Wherever a method is named below, the value is a machine-learned estimate of what it would give, not a calculation or measurement. Some random noise has been added.

Method: ML-estimated HSE06; property: neutral-state binding energy; structure: the 1NN complex of Al at an interstitial site with P at a site normally held by Zr in monoclinic ZrO2; value: about 3.5 eV.
Going by ML-estimated HSE06, the pair stabilization energy (energy saved by combining two neutral defects into a neutral complex) for 3C-SiC containing one Sb atom in place of a host C atom and one vanadium atom in an interstitial position as nearest neighbours should be -0.2 eV.
If ML-estimated HSE06 is used for Al2O3 (R-3c) containing a single O interstitial and an extra Au atom between lattice sites as nearest neighbours, the resulting pair binding energy (neutral charge states, negative if unbound) is 1.04 eV.
If ML-estimated HSE06 is used for a pair of adjacent defects in InP comprising the Ba-on-In substitution and Li at a site normally held by In, the resulting binding energy (drop in energy from two distant neutral defects to one neutral pair) is 0.5 eV.
Within the ML-estimated HSE06 approximation, the defect binding energy (pair and separate parts all uncharged, positive means bound) for the S_i defect next to the B interstitial in La2O3 (P-3m1) takes the value 5.97 eV.
When one Hf atom in an interstitial position as a nearest neighbour of Na substituting for Sr in SrTiO3 is treated with ML-estimated HSE06, the neutral binding energy (referenced to the two isolated neutral defects, positive if pairing is favoured) is about 5.2 eV.
